These calculated values have been blurred a little, so none is exact

Al2O3 (space group R-3c), interstitial Ge in the +4 charge state, corundum; approximate HSE06; migration energy (in all three dimensions): 3.75 eV